# A fitted model's guesses (not first-principles results)

With ML-r2SCAN, we obtain for InNi2Zr3 (Cmmm) a resistivity times mean free path of 17.4 ×10⁻¹⁶ Ω m². Calculations on La4Zn3FeTe3Pt (Fmmm) with ML-r2SCAN yield a resistivity times mean free path of 46.1 ×10⁻¹⁶ Ω m². Calculations on In2Zr2N (P-3m1) with ML-r2SCAN+rVV10 yield a resistivity times mean free path of 15.0 ×10⁻¹⁶ Ω m². Calculations on Sn4LaCa (Cmcm) with ML-r2SCAN yield a resistivity times mean free path of 22.4 ×10⁻¹⁶ Ω m². Calculations on Al2Ag4NiCa (R-3m) with ML-r2SCAN yield a resistivity times mean free path of 11.7 ×10⁻¹⁶ Ω m². Calculations on Sr3Cu2Nb3 (C2/m) with ML-r2SCAN yield a resistivity times mean free path of 30.0 ×10⁻¹⁶ Ω m². Calculations on InRuCoSc (F-43m) with ML-r2SCAN yield a resistivity times mean free path of 19.1 ×10⁻¹⁶ Ω m². Calculations on PdRhFeMg (F-43m) with ML-r2SCAN yield a resistivity times mean free path of 12.1 ×10⁻¹⁶ Ω m². Calculations on Ga5Pd2Mg5 (C2/m) with ML-r2SCAN yield a resistivity times mean free path of 14.5 ×10⁻¹⁶ Ω m². With ML-r2SCAN, we obtain for Al5Co2Hf4 (P2/m) a resistivity times mean free path of 22.0 ×10⁻¹⁶ Ω m². With ML-r2SCAN, we obtain for V6Li5Ni (Immm) a resistivity times mean free path of 19.5 ×10⁻¹⁶ Ω m². With ML-r2SCAN, we obtain for NiZn3Ca4C4 (C2/m) a resistivity times mean free path of 24.3 ×10⁻¹⁶ Ω m². With ML-r2SCAN, we obtain for CuTl3Sc2Th2 (P4/mmm) a resistivity times mean free path of 20.4 ×10⁻¹⁶ Ω m². With ML-r2SCAN, we obtain for Sn2NiIn6Zn3Li4 (Pmmm) a resistivity times mean free path of 13.9 ×10⁻¹⁶ Ω m². With ML-r2SCAN, we obtain for Ir2Ni3Ca2B4 (Fmmm) a resistivity times mean free path of 27.1 ×10⁻¹⁶ Ω m². With ML-r2SCAN, we obtain for W2MnB2 (P4/mbm) a resistivity times mean free path of 15.6 ×10⁻¹⁶ Ω m².